Machine-learning estimates, not calculations

Task: estimate the ML-estimated r2SCAN+rVV10 result for Pm-3m TaIr3(100) on Fm-3m Ni(111).
Answer: work of separation W<sub>sep</sub> 5.5 J/m2

Q: What does ML-estimated r2SCAN+rVV10 give for P4/mbm Mo3B2(100) on Fm-3m VN(100)?
A: The work of separation W<sub>sep</sub> is 3.2 J/m2.

Q: What does ML-estimated r2SCAN+rVV10 give for a hexagonal Nb<sub>3</sub>S<sub>4</sub>(10-10)/trigonal TiTe<sub>2</sub>(0001) stack?
A: The work of separation W<sub>sep</sub> is 1.1 J/m2.

Task: estimate the ML-estimated r2SCAN+rVV10 result for P6/mmm TaB2(0001) on P-3m1 ZrSe2(0001) (remark: this method failed a lab check: work of separation).
Answer: work of separation W<sub>sep</sub> 1.7 J/m2

Q: What does ML-estimated r2SCAN+rVV10 give for P21/m HfTe3(001) on Pnma SrNbO3(010)?
A: The work of separation W<sub>sep</sub> is 1.4 J/m2.

Q: What does ML-estimated r2SCAN+rVV10 give for an orthorhombic Fe<sub>3</sub>Al<sub>2</sub>Si<sub>4</sub>(001)/trigonal PtS<sub>2</sub>(0001) stack (remark: this method failed a lab check: work of separation)?
A: The work of separation W<sub>sep</sub> is 1.9 J/m2.

Q: What does ML-estimated r2SCAN+rVV10 give for a cubic NbN(100)/post-perovskite CaPtO<sub>3</sub>(010) stack (remark: this method failed a lab check: work of separation)?
A: The work of separation W<sub>sep</sub> is 1.8 J/m2.

Q: What does ML-estimated r2SCAN+rVV10 give for P42/ncm AuI(001) on P63/mmc InGaO3(11-20)?
A: The work of separation W<sub>sep</sub> is 0.4 J/m2.

Task: estimate the ML-estimated r2SCAN+rVV10 result for IrO<sub>2</sub>(110) covered by Ag(001) (remark: this method has passed no lab check, and failed one on pairs that react).
Answer: work of separation W<sub>sep</sub> 1.8 J/m2

Q: What does ML-estimated r2SCAN+rVV10 give for an orthorhombic BaPd(010)/cubic HoTl(111) stack?
A: The work of separation W<sub>sep</sub> is 1.3 J/m2.

Task: estimate the ML-estimated r2SCAN+rVV10 result for a cubic CdSe(100)/rock-salt NiO(100) stack.
Answer: work of separation W<sub>sep</sub> 0.9 J/m2

Task: estimate the ML-estimated r2SCAN+rVV10 result for an orthorhombic IrSi(101)/Co2Si-type Ni<sub>2</sub>Ge(100) stack.
Answer: work of separation W<sub>sep</sub> 2.9 J/m2

Task: estimate the ML-estimated r2SCAN+rVV10 result for a CrB-type NiB(010)/tetragonal Co<sub>2</sub>B(101) stack.
Answer: work of separation W<sub>sep</sub> 3.7 J/m2

Q: What does ML-estimated r2SCAN+rVV10 give for a rhombohedral ZnGeO<sub>3</sub>(0001)/orthorhombic As<sub>2</sub>O<sub>5</sub>(101) stack?
A: The work of separation W<sub>sep</sub> is 0.9 J/m2.

Task: estimate the ML-estimated r2SCAN+rVV10 result for a CsCl-type YAg(110)/columbite-type CaNb<sub>2</sub>O<sub>6</sub>(010) stack (remark: this method failed a lab check: work of separation).
Answer: work of separation W<sub>sep</sub> 2 J/m2

Task: estimate the ML-estimated r2SCAN+rVV10 result for an α-W(111)/tetragonal MnO<sub>2</sub>(101) stack (remark: this method failed a lab check: work of separation).
Answer: work of separation W<sub>sep</sub> 3.8 J/m2

Task: estimate the ML-estimated r2SCAN+rVV10 result for Pnma CoB(001) on R-3m RbLuS2(0001) (remark: this method failed a lab check: work of separation).
Answer: work of separation W<sub>sep</sub> 0.5 J/m2

Q: What does ML-estimated r2SCAN+rVV10 give for a chalcopyrite AgAlTe<sub>2</sub>(101)/cubic BAs(110) stack?
A: The work of separation W<sub>sep</sub> is 0.6 J/m2.

Q: What does ML-estimated r2SCAN+rVV10 give for Mo<sub>2</sub>C(101) covered by Be(0001) (remark: this method has passed no lab check, and failed one on pairs that react)?
A: The work of separation W<sub>sep</sub> is 3.6 J/m2.

Q: What does ML-estimated r2SCAN+rVV10 give for a cubic LaMg(100)/hexagonal Hf<sub>3</sub>Al<sub>3</sub>C<sub>5</sub>(0001) stack?
A: The work of separation W<sub>sep</sub> is 2.3 J/m2.

Q: What does ML-estimated r2SCAN+rVV10 give for Fm-3m Pb(100) on I-42d ZnSnSb2(110) (remark: this method failed a lab check: work of separation)?
A: The work of separation W<sub>sep</sub> is 0.7 J/m2.

Q: What does ML-estimated r2SCAN+rVV10 give for a cubic Sr<sub>3</sub>SnO(100)/rhombohedral RbDyO<sub>2</sub>(10-14) stack (remark: this method failed a lab check: work of separation)?
A: The work of separation W<sub>sep</sub> is 1.3 J/m2.

Q: What does ML-estimated r2SCAN+rVV10 give for an orthorhombic RuB<sub>2</sub>(110)/face-centered cubic Pt(110) stack?
A: The work of separation W<sub>sep</sub> is 4.6 J/m2.

Task: estimate the ML-estimated r2SCAN+rVV10 result for TeO<sub>2</sub>(101) covered by Al(111) (remark: this method failed a lab check: a work of adhesion's change between two substrates).
Answer: work of separation W<sub>sep</sub> 2.5 J/m2

Q: What does ML-estimated r2SCAN+rVV10 give for a tetragonal InGaP<sub>2</sub>(112) [zincblende (110)]/cubic ZnGa<sub>2</sub>O<sub>4</sub>(110) stack?
A: The work of separation W<sub>sep</sub> is 1.3 J/m2.

Task: estimate the ML-estimated r2SCAN+rVV10 result for a hexagonal BaAg<sub>5</sub>(0001)/calcium ferrite-type SrIn<sub>2</sub>O<sub>4</sub>(100) stack (remark: this method failed a lab check: work of separation).
Answer: work of separation W<sub>sep</sub> 2.1 J/m2

Task: estimate the ML-estimated r2SCAN+rVV10 result for Cm ScAl3N4(010) [wurtzite (11-20)] on Pnma NaMgF3(010).
Answer: work of separation W<sub>sep</sub> 1.9 J/m2

Q: What does ML-estimated r2SCAN+rVV10 give for a trigonal SrMg<sub>2</sub>N<sub>2</sub>(0001)/rhombohedral Sb<sub>2</sub>TeSe<sub>2</sub>(0001) stack?
A: The work of separation W<sub>sep</sub> is 0.5 J/m2.

Task: estimate the ML-estimated r2SCAN+rVV10 result for a cubic K<sub>2</sub>Pt(111)/tetragonal GeO<sub>2</sub>(101) stack.
Answer: work of separation W<sub>sep</sub> 0.8 J/m2

Q: What does ML-estimated r2SCAN+rVV10 give for F-43m SiC(100) on P-3m1 CaMg2N2(0001)?
A: The work of separation W<sub>sep</sub> is 3.2 J/m2.

Task: estimate the ML-estimated r2SCAN+rVV10 result for Cmcm HfGe2(010) on Im-3 IrP3(100) (remark: this method failed a lab check: work of separation).
Answer: work of separation W<sub>sep</sub> 2.5 J/m2

Task: estimate the ML-estimated r2SCAN+rVV10 result for Fm-3m Ag(111) on Pm-3m NiAl(110).
Answer: work of separation W<sub>sep</sub> 2.4 J/m2